Estimated by a model fitted to DFT

Nb3B4(001) [Immm]/IrO2(110) [P4_2/mnm] by ML-predicted r2SCAN+rVV10 -> work of separation 5.02 J/m²